ML estimates for real and hypothetical materials

With an ML model of the study of adsorption in HSE06 (starting from r²SCAN's structures), we obtain for the (001) surface of Fe2Co5Ni5 (P4/mmm) an adsorption energy of N by HSE06 of -0.56 eV. With an ML model of the study of adsorption in HSE06 (starting from r²SCAN's structures), we obtain for the (010) ZrSc5N5 surface (C2/m, #12) an adsorption energy of H by HSE06 of -0.81 eV. Calculations on the (01-15) CoTaN2 surface (R-3m, #166) with an ML model of the study of adsorption in HSE06+D4 (starting from r²SCAN's structures) yield an adsorption energy of H by HSE06+D4 of -0.85 eV. Calculations on the (010) V6CP2 surface (C2/m, #12) with ML-RPBE yield an adsorption energy of H by RPBE of -0.96 eV. Calculations on the (10-11) surface of CaZn9In2 (R-3m) with ML-BEEF-vdW, on RPBE's structures yield an adsorption energy of O by BEEF-vdW of -0.52 eV. With ML-RPBE, we obtain for the (101) surface of Ca5Cu2O8 (I4/mmm) an adsorption energy of H by RPBE of -1.78 eV. Calculations on the (110) RuP surface (Pm-3m, #221) with an ML model of the study of adsorption in HSE06 (starting from r²SCAN's structures) yield an adsorption energy of H by HSE06 of -0.29 eV. With an ML model of the study of adsorption in HSE06+D4 (starting from r²SCAN's structures), we obtain for the (001) surface of Zn2In2Te5 (C2) an adsorption energy of C by HSE06+D4 of 4.80 eV. With ML-RPBE, we obtain for the (100) TiNb5Si4 surface (C2/m, #12) an adsorption energy of CO by RPBE of -2.68 eV. Calculations on the (010) K2In9Ga5Sb16 surface (P2_1, #4) with ML-RPBE yield an adsorption energy of O by RPBE of 0.64 eV. Calculations on the (001) Mg2HfO4 surface (Pbca, #61) with ML-DFT-r2SCAN yield an adsorption energy of H by r2SCAN of 1.26 eV. Calculations on the (100) surface of Ni3Ga (Pnma) with ML-DFT-r2SCAN yield an adsorption energy of H by r2SCAN of -0.73 eV. With ML-RPBE, we obtain for the (100) surface of LaCoO3 (Pnma) an adsorption energy of N by RPBE of 1.73 eV. With ML-DFT-r2SCAN, we obtain for the (121) ScRh4Ru2 surface (Pnma, #62) an adsorption energy of H by r2SCAN of -0.90 eV. Calculations on the (100) LiCoSiO4 surface (C2, #5) with ML-DFT-r2SCAN yield an adsorption energy of F by r2SCAN of 0.36 eV. With ML-RPBE, we obtain for the (110) Ca2SnS4 surface (Pmn2_1, #31) an adsorption energy of Cl by RPBE of -0.25 eV. With ML-DFT-r2SCAN, we obtain for the (211) Ti2MoSn2 surface (P4/mbm, #127) an adsorption energy of S by r2SCAN of -3.17 eV. Calculations on the (100) TmCu4Al8 surface (I4/mmm, #139) with ML-DFT-r2SCAN yield an adsorption energy of CO by r2SCAN of -1.23 eV. With ML-RPBE, we obtain for the (210) HfWCu surface (Pnma, #62) an adsorption energy of H by RPBE of -0.82 eV. With ML-RPBE, we obtain for the (001) Mo20FeSi42 surface (Immm, #71) an adsorption energy of OH by RPBE of -0.39 eV. Calculations on the (211) surface of ZnGa3Al4 (Pmna) with ML-DFT-r2SCAN yield an adsorption energy of H by r2SCAN of 0.07 eV. With ML-BEEF-vdW, on RPBE's structures, we obtain for the (210) B3W6C5 surface (Pnma, #62) an adsorption energy of H by BEEF-vdW of -0.71 eV. With an ML model of the study of adsorption in HSE06+D4 (starting from r²SCAN's structures), we obtain for the (221) CaB6 surface (Pm-3m, #221) an adsorption energy of NH3 by HSE06+D4 of -1.71 eV. Calculations on the (001) TaCr2S2 surface (Pnma, #62) with ML-RPBE yield an adsorption energy of H by RPBE of -0.10 eV. With an ML model of the study of adsorption in HSE06 (starting from r²SCAN's structures), we obtain for the (110) surface of Ca2LuAl3Ga4O14 (P212121) an adsorption energy of F by HSE06 of -0.18 eV. With an ML model of the study of adsorption in HSE06+D4 (starting from r²SCAN's structures), we obtain for the (015) V4Fe29Cu6C6 surface (Pmm2, #25) an adsorption energy of H by HSE06+D4 of -0.98 eV. With ML-DFT-r2SCAN, we obtain for the (001) Zr4CrZn3 surface (P4/mmm, #123) an adsorption energy of O by r2SCAN of -3.06 eV. With ML-RPBE, we obtain for the (001) surface of V4RhTe (Pnma) an adsorption energy of C by RPBE of 2.19 eV. With an ML model of the study of adsorption in HSE06+D4 (starting from r²SCAN's structures), we obtain for the (010) MnIr2Al8 surface (Immm, #71) an adsorption energy of CH3 by HSE06+D4 of 0.13 eV. Calculations on the (001) Co6Ge5 surface (C2/m, #12) with an ML model of the study of adsorption in HSE06+D4 (starting from r²SCAN's structures) yield an adsorption energy of NH3 by HSE06+D4 of -1.12 eV. Calculations on the (011) surface of HoCoMg (Imma) with ML-DFT-r2SCAN yield an adsorption energy of H2O by r2SCAN of -0.90 eV. Calculations on the (103) B16H3Ir12Pt4Br3 surface (P-1, #2) with ML-RPBE yield an adsorption energy of O by RPBE of 0.07 eV.